Estimates, from a fitted model

# ML-estimated band gap [electron-volts]; ML-estimated formation enthalpy [eV/atom]
Ca$_{2}$Ga$_{12}$B$_{4}$C$_{13}$ | 1.93, -0.06
Cu$_{2}$Se$_{0.92}$S$_{0.08}$ | 1.38, -0.20
YPdBi$_{0.97}$As$_{0.03}$ | 0.09, -1.0
Ag3BiAl2Se6 | 1.32, -0.54
Y$_{0.2}$Ce$_{0.8}$CuOSe | 1.88, -2.2
AsCr$_{2}$KO$_{7}$Si | 2.89, -2.3
Cs$_{6}$H$_{9}$P$_{3}$O$_{13}$Br$_{4}$ | 6.11, -1.8
Sb$_{2}$Se$_{2.97}$Te$_{0.03}$ | 1.12, -0.25
N$_{1.96}$C$_{0.04}$ | 7.53, 0.24
LiSc(SeO3)2 | 5.52, -2.0
KIn$_{3}$P$_{2}$S$_{10}$ | 2.90, -0.70
CaPrCuS3 | 2.29, -1.9
RbGaTe$_{2}$ (No. 140) | 1.68, -0.8
HgCo$_{2}$Te$_{4}$ | 0.18, -0.20
Cs$_{2}$SnI$_{1.23}$Cl$_{4.77}$ | 3.07, -1.6
AgCrMgSe$_{3}$ | 1.00, -0.79
TaSc(SeS$_{3}$)$_{2}$ (No. 62) | 1.32, -1.0
EuLi0.97Rb0.03PSe4 | 1.98, -1.1
GeSb$_{2}$In$_{4}$Te | 0.25, -0.17
Mg$_{0.8}$Cd$_{0.2}$Ta$_{2}$O$_{6}$ | 4.29, -3.0
BiOsSe | 0.29, -0.11
Ba2Te2P2O11 | 4.56, -2.4
Ca$_{3}$Al$_{5}$Ho$_{3}$Cr$_{6}$O$_{24}$ | 3.30, -3.2
Rb$_{2}$HgSe$_{2}$(H$_{2}$O)$_{2}$ | 2.33, -0.9